| Formula | Symmetry | System | Theory | Remark | Result |
|---|---|---|---|---|---|
| Re | P6_3/mmc | Ba at infinite dilution | ML-DFT-r2SCAN | - | enthalpy of dissolution of the solute from its elemental form 6.7 eV |
| Ra2Ga(OH)7 | C2/c | - | ML-DFT-r2SCAN | - | hole eff. mass 9 m0 |
| Mg3InSe4 | Cmmm | - | ML-DFT-r2SCAN | - | bulk elastic modulus 63 GPa |
| CaAuScS3 | Cmcm | - | ML-r²SCAN+rVV10 | without LO-TO splitting | highest Γ-point phonon frequency 334 cm⁻¹ |
| amorphous Si75La20Al5 oxide | - | - | ML-DFT-r2SCAN | a learned potential made the glass | formation energy -3.1 eV atom⁻¹ |
| amorphous Ta50Ni50 oxynitride with 32% N | - | - | ML-DFT-r2SCAN | a learned potential made the glass | static dielectric constant 20 |
| Hf2Cu2Al3 | Cmcm | - | ML-DFT-r2SCAN | - | plasma frequency 3.0 eV |
| Ga81As19 metallic glass (at.%) | - | - | ML-DFT-HSE06 | a learned potential made the glass | predicted E_g (without band tails) 1.9 eV |